* yttrium dicarbide in contact with aluminum antimonide (110): ML-r2SCAN with HSE06 band edges (remark: this method failed a lab check) electron barrier 0.80 eV
* cobalt disilicide in contact with gallium nitride (0001): ML-r2SCAN with HSE06 band edges (remark: this method failed a lab check) electron barrier 0.57 eV
* dizirconium silicide in contact with zinc oxide (000-1): ML-r2SCAN with HSE06 band edges (remark: this method failed a lab check) electron barrier 0.13 eV
* ScGa3 in contact with Ga2AsP (001): ML-r2SCAN with HSE06 band edges (remark: this method failed a lab check) electron barrier 0.82 eV
* Ti5Sn3 in contact with SiGe (110): ML-r2SCAN with HSE06 band edges (remark: this method failed a lab check) electron barrier 0.58 eV
* Hf2Cu in contact with silicon (111): ML-r2SCAN with HSE06 band edges (remark: this method failed a lab check) electron barrier 0.31 eV
* ZrZn in contact with diamond (001): ML-r2SCAN with HSE06 band edges (remark: this method failed a lab check) electron barrier 4.10 eV
* YCu5 on Si(111), with segregated Cl: ML-r2SCAN with HSE06 band edges (remark: this method failed a lab check) electron barrier 0.43 eV